Mn3OAl4 (Pmmm, #47) / ML-r²SCAN / ν 0.199